Machine-learning estimates for materials that may not exist (not first-principles results).

| Formula | Symmetry | Theory | Electron polaron effective mass [m_e] |
|---|---|---|---|
| LiNdO2 | Pnma | ML-r2SCAN meta-GGA | 2.67 |
| AuVO4 | C2/c | ML-r2SCAN meta-GGA | 4.1 |
| strontium yttrium oxide (SrY2O4) | Fd-3m | ML-r2SCAN meta-GGA | 0.71 |
| MnGeOSe | P21/c | ML-r2SCAN meta-GGA | 1.30 |
| Ba2GdBiO6 | C2/m | ML-r2SCAN meta-GGA | 0.78 |
| BaNiO2 | Pnma | ML-r2SCAN meta-GGA | 7.3 |
| Ag2HgSiS4 | I-42m | ML-r2SCAN meta-GGA | 0.204 |
| LaY6MoSi8O28 | P-3 | ML-r2SCAN meta-GGA | 7.8 |
| lutetium phosphate (LuPO4) | Cc | ML-r2SCAN meta-GGA | 0.76 |
| Be3CdSnGe3Sb8 | Fdd2 | ML-r2SCAN meta-GGA | 0.215 |
| Li2AgRh3Se6 | P1 | ML-r2SCAN meta-GGA | 0.52 |
| Ta(CN2)N | Pmn21 | ML-r2SCAN meta-GGA | 0.96 |
| Li2Nd2SiSe6 | Cc | ML-r2SCAN meta-GGA | 1.14 |
| CaLa2O4 | Pnma | ML-r2SCAN meta-GGA | 2.24 |
| CuCdSi3Sb5 | P1 | ML-r2SCAN+rVV10 and r2SCAN | 0.191 |
| tin(II) metaphosphate (SnP2O6) | R3 | ML-r2SCAN+rVV10 and r2SCAN | 3.61 |
| CaTb2Lu2NiO8 | Pmn21 | ML-r2SCAN meta-GGA | 5.9 |
| Cs2K4Cu2O5 | C2/m | ML-r2SCAN meta-GGA | 10.2 |
| GaAlSb2 | I-42d | ML-r2SCAN+rVV10 and r2SCAN | 0.194 |
| bismuth oxychloride (BiOCl) | P4/nmm | ML-r2SCAN meta-GGA | 0.52 |
| Al3O3N | R-3m | ML-r2SCAN meta-GGA | 0.48 |
| ErPSe4 | I41/acd | ML-r2SCAN meta-GGA | 1.28 |
| SmSr2H7 | P41212 | ML-r2SCAN meta-GGA | 2.63 |
| Rb3Sr2Ag9Se6S2 | I4/mmm | ML-r2SCAN meta-GGA | 0.266 |